Surrogate-model predictions

alpha-quartz SiO2 [P3221, No. 154], F–Li defect pair (F_O–Li_i) by estimated HSE06 => Eb (positive if bound) for (F_O–Li_i)⁰ from F_O⁻¹ + Li_i⁺¹ 1.76 eV